- C8H10N4O5 (#2), (001) face, from the bulk band edges: ML-r²SCAN+U VBM depth below vacuum 6.12 eV
- SnGa6In6MgN14 (#4), (100) face, from the bulk band edges: ML-HSE06 VBM depth below vacuum 5.90 eV